{"formula": "Cu2 Mg1 Si1 Te4", "sg": "I-42m", "case": "300 K", "xc": "ML-r2SCAN+rVV10", "frequency below which heat is carried (90%) [cm-1]": 72.9}
{"formula": "Ca1 P2 Se6", "sg": "P42/m", "case": "300 K", "xc": "ML-r2SCAN", "frequency below which heat is carried (90%) [cm-1]": 123}
{"formula": "HgAs2O6", "sg": "P-31m", "case": "at 300 K", "xc": "ML-r2SCAN", "frequency below which heat is carried (90%) [cm-1]": 376}
{"formula": "Al8 Hg1 S16 Zn3", "sg": "Fd-3m", "case": "300 K", "xc": "ML-r2SCAN+rVV10", "frequency below which heat is carried (90%) [cm-1]": 192}
{"formula": "Ge3 S14 Y6", "sg": "P3", "case": "300 K", "xc": "ML-r2SCAN", "frequency below which heat is carried (90%) [cm-1]": 98}
{"formula": "Ag4HfO4", "sg": "I-42m", "case": "at 300 K", "xc": "ML-r2SCAN+rVV10", "frequency below which heat is carried (90%) [cm-1]": 181}
{"formula": "B6 In1 O18 Y6 Zn1", "sg": "P-1", "case": "300 K", "xc": "ML-r2SCAN+U", "frequency below which heat is carried (90%) [cm-1]": 174}
{"formula": "Ga6 In1 K1 O22 Ti6", "sg": "P-1", "case": "300 K", "xc": "ML-r2SCAN", "frequency below which heat is carried (90%) [cm-1]": 264}
{"formula": "As4 Ga4 Mg1 Se1", "sg": "R3m", "case": "300 K", "xc": "ML-r2SCAN+rVV10", "frequency below which heat is carried (90%) [cm-1]": 118}
{"formula": "Ac1 Ag1 Se1 Sr1 Te2", "sg": "C2/c", "case": "300 K", "xc": "ML-r2SCAN+rVV10", "frequency below which heat is carried (90%) [cm-1]": 80}
{"formula": "Co1 O8 S2 Sr1", "sg": "R-3", "case": "300 K", "xc": "ML-r2SCAN+U", "frequency below which heat is carried (90%) [cm-1]": 207}
{"formula": "As2 Bi1 S4", "sg": "P1", "case": "300 K", "xc": "ML-r2SCAN+rVV10", "frequency below which heat is carried (90%) [cm-1]": 78}
{"formula": "Ir1 O6 Sr1 Ti1", "sg": "P4bm", "case": "300 K", "xc": "ML-r2SCAN", "frequency below which heat is carried (90%) [cm-1]": 170}
{"formula": "O4 Sb1 Sc1", "sg": "P21/c", "case": "300 K", "xc": "ML-r2SCAN", "frequency below which heat is carried (90%) [cm-1]": 231}
{"formula": "Ba5 N6 Si2", "sg": "C2/c", "case": "300 K", "xc": "ML-r2SCAN", "frequency below which heat is carried (90%) [cm-1]": 324}
{"formula": "Al3 Ba1 La1 O7", "sg": "Cmm2", "case": "300 K", "xc": "ML-r2SCAN", "frequency below which heat is carried (90%) [cm-1]": 275}